Estimates, from a fitted model

Room-temperature ML-estimated energy of formation of cubic Pr₀.₇₅La₀.₂₅B₅.₈₇ (Pm3̄m): -0.56 eV atom⁻¹